# Properties predicted by machine learning for known or invented materials

We ran ML-r²SCAN+rVV10 with HSE06 band edges on TcP₃(100) (Pnma) with a RbBr(100) (Fm3̄m) overlayer and found that its valence band offset of RbBr with respect to TcP₃ is -1.9 eV.

We ran ML-r²SCAN+rVV10 with HSE06 band edges on CaO(100) (Fm3̄m) with a BaSiO₃(001) (P2₁2₁2₁) overlayer, coincidence cell 2 and found that its valence band offset of BaSiO₃ with respect to CaO is -1.5 eV.

We ran ML-r²SCAN+rVV10 with HSE06 band edges on I-42m NiSi3P4(100) on I-42d CuInSe2(110) and found that its valence band offset of NiSi₃P₄ with respect to CuInSe₂ is 0.5 eV.

We ran ML-r²SCAN+rVV10 with HSE06 band edges on NiO(100) (Fm3̄m) with a PbS(100) (Fm3̄m) overlayer and found that its valence band offset of PbS with respect to NiO is 1.1 eV.

We ran ML-r²SCAN+rVV10 with HSE06 band edges on Fm-3m K2SnCl6(110) on P-3m1 Ba5Nb4O15(0001) and found that its valence band offset of K₂SnCl₆ with respect to Ba₅Nb₄O₁₅ is -2.2 eV.

When Xe(111) (Fm3̄m) with a BaMg₂Sb₂(0001) (P3̄m1) overlayer is calculated with ML-r²SCAN+rVV10 with HSE06 band edges, the valence band offset of BaMg₂Sb₂ with respect to Xe is 4.2 eV.

When HfGeTe₄(010) (Cmc2₁) with a SrHfO₃(010) (Pnma) overlayer is calculated with ML-r²SCAN+rVV10 with HSE06 band edges, the valence band offset of SrHfO₃ with respect to HfGeTe₄ is -2.2 eV.

We ran ML-r²SCAN+rVV10 with HSE06 band edges on PbSe(111) (Fm3̄m) with a Ta₂O₅(100) (C2/c) overlayer and found that its valence band offset of Ta₂O₅ with respect to PbSe is -4.5 eV.

We ran ML-r²SCAN+rVV10 with HSE06 band edges on CuGaSe₂(110) (I4̄2d) with a KZnF₃(110) (Pm3̄m) overlayer and found that its valence band offset of KZnF₃ with respect to CuGaSe₂ is -4.1 eV.

When TlTe(0001) (P6₃/mmc) with a ThOTe(001) (P4/nmm) overlayer is calculated with ML-r²SCAN+rVV10 with HSE06 band edges, the valence band offset of ThOTe with respect to TlTe is -0.7 eV.

When SrMg₂As₂(0001) (P3̄m1) with a PbZrO₃(001) (Pbam) overlayer, coincidence cell 2 is calculated with ML-r²SCAN+rVV10 with HSE06 band edges, the valence band offset of PbZrO₃ with respect to SrMg₂As₂ is -2.4 eV.

We ran ML-r²SCAN+rVV10 with HSE06 band edges on R-3m KLaS2(10-14) on P63/mmc Mg3BN3(10-12) and found that its valence band offset of KLaS₂ with respect to Mg₃BN₃ is -0.6 eV.